Surrogate-model predictions for possibly hypothetical materials.

When Y2MgRuO6 (P21/c) is calculated with ML-r2SCAN+U (remark: without LO-TO splitting), the highest-frequency Γ mode without LO–TO splitting is 683 1/cm.
When Rh3Zn2Al (P-3m1) is calculated with ML-r2SCAN (remark: without LO-TO splitting), the highest-frequency Γ mode without LO–TO splitting is 304 1/cm.
When Rb5AgP2 (Immm) is calculated with ML-r2SCAN+rVV10 (remark: without LO-TO splitting), the highest-frequency Γ mode without LO–TO splitting is 275 1/cm.
When Co2O2(TeO3) (Aem2) is calculated with ML-PBE0 (remark: without LO-TO splitting), the highest-frequency Γ mode without LO–TO splitting is 828 1/cm.
When Sn(NH3)2F4 (P21/c) is calculated with ML-r2SCAN+rVV10 (remark: without LO-TO splitting), the highest-frequency Γ mode without LO–TO splitting is 3576 1/cm.
When VRhSb (Pnma) is calculated with ML-r2SCAN (remark: without LO-TO splitting), the highest-frequency Γ mode without LO–TO splitting is 255 1/cm.
We ran ML-r2SCAN on InSb3Se6 (P21/m) (remark: without LO-TO splitting) and found that its highest-frequency Γ mode without LO–TO splitting is 225 1/cm.
We ran ML-r2SCAN on CsThSnP3 (Cmcm) (remark: without LO-TO splitting) and found that its highest-frequency Γ mode without LO–TO splitting is 347 1/cm.
We ran ML-r2SCAN+rVV10 on BaLa2S4 (Pnma) (remark: without LO-TO splitting) and found that its highest-frequency Γ mode without LO–TO splitting is 308 1/cm.
When Sr2ZrIrO6 (P21/c) is calculated with ML-r2SCAN (remark: without LO-TO splitting), the highest-frequency Γ mode without LO–TO splitting is 790 1/cm.
When Tl2Sr2TiNb2O10 (Fmm2) is calculated with ML-r2SCAN (remark: without LO-TO splitting), the highest-frequency Γ mode without LO–TO splitting is 862 1/cm.
We ran ML-r2SCAN on Ga2O2(CN2) (P63/mmc) (remark: without LO-TO splitting) and found that its highest-frequency Γ mode without LO–TO splitting is 2300 1/cm.
When Ca4Y2Se3S3 (P4mm) is calculated with ML-r2SCAN+rVV10 (remark: without LO-TO splitting), the highest-frequency Γ mode without LO–TO splitting is 290 1/cm.
We ran ML-r2SCAN on EuFe2BiSb3As2 (R-3m) (remark: without LO-TO splitting) and found that its highest-frequency Γ mode without LO–TO splitting is 238 1/cm.
We ran ML-r2SCAN on Hf2Sb2O7 (C2/c) (remark: without LO-TO splitting) and found that its highest-frequency Γ mode without LO–TO splitting is 804 1/cm.
We ran ML-r2SCAN+rVV10 on CsSr6La2EuBi7 (P213) (remark: without LO-TO splitting) and found that its highest-frequency Γ mode without LO–TO splitting is 131 1/cm.
When LaIn3Se6 (P21/m) is calculated with ML-r2SCAN (remark: without LO-TO splitting), the highest-frequency Γ mode without LO–TO splitting is 215 1/cm.
We ran ML-r2SCANh on Np6I8Cl4O9 (P63/mcm) (remark: without LO-TO splitting) and found that its highest-frequency Γ mode without LO–TO splitting is 661 1/cm.
When pyrochlore samarium dititanate is calculated with ML-PBEsol+U (remark: without LO-TO splitting), the highest-frequency Γ mode without LO–TO splitting is 760 1/cm.
We ran ML-HSEsol on Ba2HfS4 (Pbam) (remark: without LO-TO splitting) and found that its highest-frequency Γ mode without LO–TO splitting is 337 1/cm.
We ran ML-r2SCAN on SrIr2Sb2 (I4/mmm) (remark: without LO-TO splitting) and found that its highest-frequency Γ mode without LO–TO splitting is 203 1/cm.
When Y2ZrO5 (Pnma) is calculated with ML-HSE06 (remark: without LO-TO splitting), the highest-frequency Γ mode without LO–TO splitting is 716 1/cm.
We ran ML-r2SCAN on PrOF (Pnma) (remark: without LO-TO splitting) and found that its highest-frequency Γ mode without LO–TO splitting is 511 1/cm.
When In2Tc (Fddd) is calculated with ML-r2SCAN (remark: without LO-TO splitting), the highest-frequency Γ mode without LO–TO splitting is 234 1/cm.
We ran ML-r2SCAN+U on AgMnP2O7 (C2) (remark: without LO-TO splitting) and found that its highest-frequency Γ mode without LO–TO splitting is 1130 1/cm.
When Sr2FeZrO6 (P4/mmm) is calculated with ML-r2SCAN+U (remark: without LO-TO splitting), the highest-frequency Γ mode without LO–TO splitting is 716 1/cm.
When ZnTh(LuO3)2 (R-3) is calculated with ML-r2SCAN (remark: without LO-TO splitting), the highest-frequency Γ mode without LO–TO splitting is 625 1/cm.
When KBaAs (P63/mmc) is calculated with ML-r2SCAN (remark: without LO-TO splitting), the highest-frequency Γ mode without LO–TO splitting is 140 1/cm.
When LiGeNbO5 (Pnma) is calculated with ML-r2SCAN (remark: without LO-TO splitting), the highest-frequency Γ mode without LO–TO splitting is 976 1/cm.
When Pr5As2O10I (C2/m) is calculated with ML-r2SCAN (remark: without LO-TO splitting), the highest-frequency Γ mode without LO–TO splitting is 741 1/cm.
We ran ML-r2SCAN on Pb3TeS4 (P21/c) (remark: without LO-TO splitting) and found that its highest-frequency Γ mode without LO–TO splitting is 327 1/cm.
When Cr3O4 (Fd-3m) is calculated with ML-PBEsol+U (remark: without LO-TO splitting), the highest-frequency Γ mode without LO–TO splitting is 660 1/cm.